formula & space group & functional & predicted bandgap energy [eV] \\
\hline
V5NbSb2 & P-4m2, no. 115 & ML-DFT-r2SCAN & 0.00 \\
barium monogermanide & P2_1/c, no. 14 & ML-DFT-r2SCAN & 0.00 \\